ML estimates for known or invented materials (not calculations):

When In(001)/monolayer ZrS2 is calculated with ML-r²SCAN+rVV10 with HSE06 band edges (remark: this method failed a lab check), the electron barrier is 0.31 eV.
When the (100) surface of Y4HfAs5 (I4/m) is calculated with ML-r2SCAN, the work function is 3.51 eV.